Read every value below as a machine-learned estimate of what the stated method would give, not as a calculation or measurement. Some random noise has been added.

For a single Cu interstitial at the Hf2Ni/Si(001) interface (remark: an idealized interface), the ML-estimated r2SCAN segregation energy (final minus initial energy as the dopant leaves the semiconductor interior for the best interface site) is -0.8 eV.
Entry for the Mn_i defect sitting between the V3B2 film and the Si(111) surface (remark: an idealized interface): ML-estimated r2SCAN best-site segregation energy = -3.41 eV.
In this work, the bulk-to-interface transfer energy (dopant energy at the best interface site minus that in the semiconductor) for an extra C atom between lattice sites located at the SiGe(001)/Yb3Si5 boundary (remark: an idealized interface) at the ML-estimated r2SCAN level is -2.45 eV.
The interfacial segregation energy (energy at the preferred interface site, taking the semiconductor interior as zero) obtained with ML-estimated r2SCAN for Se substituting for Si at the interface between Mg and Si(001) (remark: an idealized interface) is -2.8 eV.
The predicted dopant segregation energy (best interface site relative to the semiconductor interior, negative if the interface is preferred) for an interstitial W atom at the junction of PdSn3 and Si(001) (remark: an idealized interface), using ML-estimated r2SCAN, is -1.7 eV.
The entry for vanadium at an interstitial site at the interface of Er3Si5 on Ge(110) (remark: an idealized interface) records the ML-estimated r2SCAN best-site segregation energy as -3.0 eV.
Modelling a single Co interstitial at an interface site in the W/Si(001) stack (remark: an idealized interface) with ML-estimated r2SCAN, one finds that the segregation energy (dopant energy at the best interface site minus that inside the semiconductor) is -2.7 eV.
For reference, the ML-estimated r2SCAN bulk-to-interface transfer energy (dopant energy at the best interface site minus that in the semiconductor) for the amorphous PrYO3/Ge(001) interface with one Pd atom in an interstitial position (remark: an idealized interface; a learned potential made the glass) is -0.51 eV.
Question: For Be on the Si sublattice at an interface site in the NbO/Si(111) stack (remark: an idealized interface), what is the segregation energy (best interface site versus semiconductor bulk, negative values favour pile-up) in ML-estimated r2SCAN? Answer: -3.0 eV.
When interstitial Zr placed at the Eu-on-Si(001) interface (remark: an idealized interface) is treated with ML-estimated r2SCAN, the interfacial segregation energy is about -3.7 eV.
Method: ML-estimated r2SCAN; property: segregation energy; structure: the TiRh3/Si(001) interface with an extra Pt atom between lattice sites (remark: an idealized interface); value: about -2.30 eV.
ML-estimated r2SCAN minimum segregation energy (interface minus semiconductor interior, at the most favourable site) for one In atom in place of a host Ge atom sitting between the ZrGe film and the Ge(001) surface (remark: an idealized interface): about -0.74 eV.
Note on a single B atom replacing Si located at the Si(001)/amorphous Ta0.6Si0.4O2.3 boundary (remark: an idealized interface; a learned potential made the glass): interface segregation energy (referenced to the dopant inside the semiconductor, negative if the best interface site attracts it) with ML-estimated r2SCAN is -0.3 eV.
For the Y/Si(110) heterointerface hosting the Hf_i defect (remark: an idealized interface), the ML-estimated r2SCAN interface segregation energy is -4.4 eV.
